## CrTaO₄ (chromium(III) tantalate) in P4₂/n, #86
ML-r2SCAN+U results
shear modulus: 53 GPa

## ordered InSe₀.₅S₀.₅ in R3m, #160
ML-DFT-r2SCAN results
shear modulus: 12 GPa

## Al₂TaZn in P4/mmm, #123
ML-DFT-r2SCAN results
shear modulus: 77 GPa

## InCo3Te8 in R-3m
ML-r2SCAN+rVV10 results
shear modulus: 16 GPa

## Nb₇Sr₉O₂₄ in R3̄, #148
ML-DFT-r2SCAN results
shear modulus: 81 GPa

## Bi₄HgCd₃Li₄Te₄ in P1̄, #2
ML-r2SCAN+rVV10 results
shear modulus: 12 GPa

## Si4C4HCl in P3m1
ML-DFT-r2SCAN results
shear modulus: 53 GPa

## Nb₂TiSc₂Zr in P4mm, #99
ML-DFT-r2SCAN results
shear modulus: 31 GPa

## Ti7Pd9Sn9 in C2
ML-DFT-PBEsol results
shear modulus: 42 GPa

## Ge5C2F2 in P21/m
ML-r2SCAN+rVV10 results
shear modulus: 35 GPa

## V₂GeAs in P6̄m2, #187
ML-DFT-PBEsol results
shear modulus: 77 GPa

## Co3Si14Ni4Pd6Pb2 in P4
ML-DFT-r2SCAN results
shear modulus: 60 GPa

## Nb₃Na₃C₁₈N₂ in R3̄m, #166
ML-r2SCAN+rVV10 results
shear modulus: 91 GPa

## Pd4CoBa2CuMg4 in P21/m
ML-DFT-r2SCAN results
shear modulus: 22 GPa

## TiYO₃F in C2/m, #12
ML-DFT-r2SCAN results
shear modulus: 50 GPa

## Ga₂O (gallium(I) oxide) in P1̄, #2
ML-DFT-r2SCAN results
shear modulus: 33 GPa

## RbSnO₂ in P6̄m2, #187
ML-DFT-r2SCAN results
shear modulus: 19 GPa

## Al₅CoZr in P4/mmm, #123
ML-DFT-r2SCAN results
shear modulus: 87 GPa

## Ir₂Si in P2/m, #10
ML-DFT-r2SCAN results
shear modulus: 117 GPa

## Y₂CaSe₄ in Cmcm, #63
ML-DFT-r2SCAN results
shear modulus: 26 GPa

## Sc₄Rh₂Ir₃ in C2/m, #12
ML-DFT-r2SCAN results
shear modulus: 68 GPa

## LiSmSb₂ in P4/nmm, #129
ML-DFT-PBEsol results
shear modulus: 32 GPa

## Al₉Ir₂La in I4₁/amd, #141
ML-DFT-r2SCAN results
shear modulus: 57 GPa

## Na₂Ge₃P₃ in C2/m, #12
ML-DFT-r2SCAN results
shear modulus: 20 GPa